Estimated by a model fitted to DFT

film of LuRh$_{2}$(100) [Fd$\bar{3}$m] on tungsten diboride (0001) [P6$_{3}$/mmc] by ML-predicted r2SCAN+rVV10 => ideal work of separation 4.6 J m-2
F-43m InP(110) on Pbcn Rh2O3(100) by ML-predicted r2SCAN+rVV10 => ideal work of separation 1.5 J m-2
film of indium(110) [I4/mmm] on SiGe(110) [F$\bar{4}$3m] by ML-predicted r2SCAN+rVV10 (remark: this method failed a lab check: work of separation) => ideal work of separation 1.5 J m-2
film of potassium triselenide (010) [Cmc2$_{1}$] on potassium magnesium fluoride (100) [Pm$\bar{3}$m] by ML-predicted r2SCAN+rVV10 => ideal work of separation 0.6 J m-2
lithium(110) on a lanthanum phosphate (010) (monazite type) substrate by ML-predicted r2SCAN+rVV10 (remark: this method failed a lab check: a work of adhesion's change between two substrates) => ideal work of separation 0.8 J m-2
film of MgAg(111) [Pm$\bar{3}$m] on tantalum diarsenide (20$\bar{1}$) [C2/m] by ML-predicted r2SCAN+rVV10 => ideal work of separation 1.8 J m-2
film of YPd$_{3}$(100) [Pm$\bar{3}$m] on indium(101) [I4/mmm] by ML-predicted r2SCAN+rVV10 => ideal work of separation 3 J m-2
film of zinc selenide (100) [F$\bar{4}$3m] on sodium bromide (100) [Fm$\bar{3}$m] by ML-predicted r2SCAN+rVV10 => ideal work of separation 0.4 J m-2
film of palladium(100) [Fm$\bar{3}$m] on germanium(110) [Fd$\bar{3}$m] by ML-predicted r2SCAN+rVV10 (remark: this method failed a lab check: work of separation) => ideal work of separation 3.9 J m-2
film of yttrium antimonide (100) [Fm$\bar{3}$m] on terbium nitride (100) [Fm$\bar{3}$m] by ML-predicted r2SCAN+rVV10 (remark: this method failed a lab check: work of separation) => ideal work of separation 0.9 J m-2
film of PZT 50/50 (100) [I4mm] [perovskite (110)] on InGaP$_{2}$(100) [P$\bar{4}$m2] [zincblende (110)] by ML-predicted r2SCAN+rVV10 => ideal work of separation 1.1 J m-2
film of NdZn(111) [Pm$\bar{3}$m] on boron nitride (111)A [F$\bar{4}$3m] by ML-predicted r2SCAN+rVV10 (remark: this method failed a lab check: work of separation) => ideal work of separation 3 J m-2
film of Sr$_{3}$P$_{4}$(010) [Fdd2] on tin dioxide (101) [P4$_{2}$/mnm] by ML-predicted r2SCAN+rVV10 => ideal work of separation 1.5 J m-2
film of potassium(111) [Im$\bar{3}$m] on GST124(0001) [R$\bar{3}$m] by ML-predicted r2SCAN+rVV10 (remark: this method failed a lab check: work of separation) => ideal work of separation 0.9 J m-2
Pm-3m ZrIr3(111) on R-3m Ba2PCl(0001) by ML-predicted r2SCAN+rVV10 (remark: this method failed a lab check: work of separation) => ideal work of separation 0.7 J m-2
film of bismuth ruthenate (110) [Fd$\bar{3}$m] on Ta$_{3}$Al$_{2}$C(110) [P4$_{1}$32] by ML-predicted r2SCAN+rVV10 => ideal work of separation 4.7 J m-2
magnesium(0001) on a molybdenum trioxide (100) (molybdite type) substrate by ML-predicted r2SCAN+rVV10 (remark: this method failed a lab check: a work of adhesion's change between two substrates) => ideal work of separation 3.1 J m-2
film of dinickel boride (110) [I4/mcm] on trimolybdenum silicide (111) [Pm$\bar{3}$n] by ML-predicted r2SCAN+rVV10 => ideal work of separation 5.6 J m-2
film of VIr$_{3}$(110) [Pm$\bar{3}$m] on TmTl(110) [Pm$\bar{3}$m] by ML-predicted r2SCAN+rVV10 => ideal work of separation 4.3 J m-2
film of yttrium hexaboride (110) [Pm$\bar{3}$m] on scandium(III) telluride (001) [Fddd] by ML-predicted r2SCAN+rVV10 (remark: this method failed a lab check: work of separation) => ideal work of separation 1.5 J m-2
Im-3m Ta(100) on P21/m TaS3(10-2) by ML-predicted r2SCAN+rVV10 => ideal work of separation 3.2 J m-2
film of Rb$_{2}$CaH$_{4}$(001) [I4/mmm] on strontium titanate (100) [Pm$\bar{3}$m] by ML-predicted r2SCAN+rVV10 => ideal work of separation 0.5 J m-2
film of copper(111) [Fm$\bar{3}$m] on LaCd(111) [Pm$\bar{3}$m] by ML-predicted r2SCAN+rVV10 => ideal work of separation 2.2 J m-2
F-43m NiMnSb(111) on Pa-3 PdAs2(111) by ML-predicted r2SCAN+rVV10 => ideal work of separation 2.9 J m-2
aluminum(111) on an indium tantalate ($\bar{1}$11) (wolframite type) substrate by ML-predicted r2SCAN+rVV10 (remark: this method failed a lab check: a work of adhesion's change between two substrates) => ideal work of separation 1.4 J m-2
film of Nb$_{3}$Te(100) [Pm$\bar{3}$n] on VTc(111) [Pm$\bar{3}$m] by ML-predicted r2SCAN+rVV10 => ideal work of separation 4.8 J m-2
cerium(001) on an Al-terminated Ti$_{2}$AlN(0001) (211 MAX type) substrate by ML-predicted r2SCAN+rVV10 (remark: this method has passed no lab check, and failed one on pairs that react) => ideal work of separation 2.4 J m-2
Pm-3m Ni3Si(110) on P-1 HfZrO4(001) [baddeleyite (001)] by ML-predicted r2SCAN+rVV10 (remark: this method failed a lab check: work of separation) => ideal work of separation 2 J m-2
film of lanthanum indate (110) [Pnma] on magnesium germanium nitride (010) [Pna2$_{1}$] by ML-predicted r2SCAN+rVV10 => ideal work of separation 2.1 J m-2
lead(001) on an aluminum fluoride (11$\bar{2}$0) (rhombohedral trifluoride type) substrate by ML-predicted r2SCAN+rVV10 (remark: this method failed a lab check: a work of adhesion's change between two substrates) => ideal work of separation 0.3 J m-2
Pnnm CuSe2(101) on F-43m NiMnSb(100) by ML-predicted r2SCAN+rVV10 => ideal work of separation 2.1 J m-2
film of TiW(111) [Fd$\bar{3}$m] [bcc (111)] on magnesium hydride (101) [P4$_{2}$/mnm] by ML-predicted r2SCAN+rVV10 (remark: this method failed a lab check: work of separation) => ideal work of separation 2.2 J m-2